## tetragonal Sr3Nb2Te7 (I4/mmm)
ML-r2SCAN+rVV10 results
interband contribution to ε_2 at 1.25 eV: 6.8

## orthorhombic SrCu5In2 (Immm)
ML-DFT-r2SCAN results
interband contribution to ε_2 at 1.25 eV: 29.9

## Ca8Zn9Ag3Ir3Pt (P1)
ML-DFT-r2SCAN results
interband contribution to ε_2 at 1.25 eV: 28.3

## hexagonal Sc2Fe3Pd (P63/mmc)
ML-DFT-r2SCAN results
interband contribution to ε_2 at 1.25 eV: 35.4

## TaLa12Cu3 (P4mm)
ML-DFT-r2SCAN results
interband contribution to ε_2 at 1.25 eV: 43.5

## monoclinic Y12In6Sb5As10F3 (C2/m)
ML-DFT-r2SCAN results
interband contribution to ε_2 at 1.25 eV: 9.5

## triclinic La3Mg4Ga24 (P-1)
ML-DFT-r2SCAN results
interband contribution to ε_2 at 1.25 eV: 58.7

## SrCa3 (P4mm)
ML-DFT-r2SCAN results
interband contribution to ε_2 at 1.25 eV: 12.6

## tetragonal titanium dodecaberyllide
ML-DFT-r2SCAN results
interband contribution to ε_2 at 1.25 eV: 23.6

## tetragonal LaCo2Al2B (P4/mmm)
ML-DFT-r2SCAN results
interband contribution to ε_2 at 1.25 eV: 18.9

## monoclinic LaMg3Co (P21/m)
ML-DFT-r2SCAN results
interband contribution to ε_2 at 1.25 eV: 35.1

## orthorhombic Mg5Rh2Pt (Pbam)
ML-DFT-r2SCAN results
interband contribution to ε_2 at 1.25 eV: 25.6

## tetragonal Cu3RuZn2 (P4/mmm)
ML-DFT-r2SCAN results
interband contribution to ε_2 at 1.25 eV: 38.4

## PdCuSb4 (P21/c)
ML-DFT-r2SCAN results
interband contribution to ε_2 at 1.25 eV: 43.6

## rhombohedral Y16Al7Bi5 (R-3c)
ML-r2SCAN+rVV10 results
interband contribution to ε_2 at 1.25 eV: 25.9

## Ba6PdPt (Amm2)
ML-r2SCAN+rVV10 results
interband contribution to ε_2 at 1.25 eV: 18.9